# Neural-network predictions for real and hypothetical materials (not simulated directly)

Q: What does ML-r2SCAN+rVV10 with HSE06 band edges give for cubic scandium nitride (100) with a cubic terbium arsenide (100) overlayer (remark: this method failed a lab check; 4f levels left out)?
A: The n-SBH is 0.19 eV.

Q: What does ML-r2SCAN+rVV10 with HSE06 band edges give for hexagonal gallium nitride (11$\bar{2}$0) with a cubic gold(111) overlayer (remark: this method failed a lab check)?
A: The n-SBH is 1.31 eV.

Q: What does ML-r2SCAN+rVV10 with HSE06 band edges give for cubic boron phosphide (110) with a cubic lead(110) overlayer (remark: this method failed a lab check)?
A: The n-SBH is 1.39 eV.

Q: What does ML-r2SCAN+rVV10 with HSE06 band edges give for rhombohedral Sb$_2$TeSe$_2$(0001) with a cubic yttrium phosphide (100) overlayer (remark: this method failed a lab check)?
A: The n-SBH is -0.20 eV.